compound & symmetry & case & method & remark & result \\
\hline
P63/mmc Ti2GaC(0001) on R-3m Ca2PI(10-14), fit 2 & - & - & ML-r2SCAN+rVV10 & this method failed a lab check & work of separation per unit area 1.58 J/m² \\
Ca2MnNiSi4 & Amm2 & - & ML-r2SCAN meta-GGA & - & incompressibility 84 GPa \\
InxGa1−xAs (x = 0.5625)/In0.9375Al0.0625As0.5P0.5 on Zn0.0625Cd0.9375Se(110) & - & - & ML-HSE06 + SOC & this method failed a lab check & CBO (In0.9375Al0.0625As0.5P0.5 − In0.5625Ga0.4375As) 0.26 eV \\
Al & - & dilute Zr solute & ML-r2SCAN meta-GGA & - & solution energy relative to the elemental solute -1.31 eV \\
Au & Fm-3m & dilute Ti solute & ML-r2SCAN meta-GGA & - & solution energy relative to the elemental solute -1.16 eV \\
Ca1 Cu9 Mn1 Zn14 & Immm & - & ML-r2SCAN meta-GGA & - & shear modulus 41.4 GPa \\
I1 La4 S1 Se2 & P2/c & - & ML-r2SCAN+rVV10 & - & shear modulus 28.5 GPa \\
Ta2B(001) [I4/mcm]/GaN(110) [F-43m] contact, coincidence cell 2 & - & - & ML-r2SCAN+rVV10 with HSE06 band edges & this method failed a lab check & Φ_Bn 0.58 eV \\
Bi1 Na1 O2 & C2/c & neutral oxygen vacancy, μ_O at the O-rich limit & ML-r2SCAN meta-GGA & - & E_form 3.37 eV \\
a-P0.4Te0.6 & - & - & ML-r2SCAN+rVV10 & a learned potential made the glass & mass density (ρ) 4.87 g/cm³ \\
P15 Rb1 & Pnna & - & ML-r2SCAN meta-GGA & - & ε_elec from r2SCAN 6.99 \\
Pd host with Sb solute at T = 750 K & - & - & ML-r2SCAN meta-GGA & - & intergranular segregation free energy -0.35 eV \\
Si1−xGex (x = 0.65625)/Si1−xGex (x = 0.8125) on InP(001) & - & - & ML-HSE06 + SOC & this method failed a lab check & VBO (Si0.34375Ge0.65625 − Si0.1875Ge0.8125) -0.08 eV \\
TaNi2 contact on ZnO(000-1) & - & - & ML-r2SCAN with HSE06 band edges & this method failed a lab check & Φ_Bn 0.22 eV \\
Cd1 F1 O2 Sb1 & P2_1/m & - & ML-r2SCAN+rVV10 & - & formation energy per atom -1.73 eV per atom \\
As4 Si1 Sn1 Zn2 & I-4 & - & ML-r2SCAN+rVV10 & - & shear modulus 41.4 GPa \\
K1 Li7 O24 Zr16 & P6_222 & fluorine replacing oxygen & ML-DD-RSH-CAM & further charges may be stable & charge-state transition level (+/0) referenced to the VBM 1.24 eV \\
Ce2 Cs2 Se6 Sn1 & C2/m & - & ML-r2SCAN+rVV10 & - & effective mass of a hole (m*_h) 5.3 mₑ \\
Fm-3m Ag(100) on C2/m Zn2V2O7(111) & - & - & ML-r2SCAN+rVV10 with HSE06 band edges & this method failed a lab check & Φ_Bn 0.36 eV \\
Na2Lu9ZnGeO16 & P-1 & - & ML-HSE06 hybrid DFT & - & high-frequency dielectric constant ε_∞ 3.95 \\
Pm-3m LaCd(111) on Fm-3m CrN(100) & - & - & ML-r2SCAN+rVV10 with HSE06 band edges & this method failed a lab check & Φ_Bn 0.45 eV \\
Cmcm V2B3(010) on P42/mnm ZnF2(100) & - & - & ML-r2SCAN+rVV10 with HSE06 band edges & this method failed a lab check & Φ_Bn 1.20 eV \\
Br6 Ca1 Rb1 U1 & P-31c & - & ML-r2SCAN+U & - & CBM effective mass 9.1 mₑ \\
GdFe2Si2 & I4/mmm & (001) surface & ML-r2SCAN meta-GGA & - & surface energy γ 1.89 J/m² \\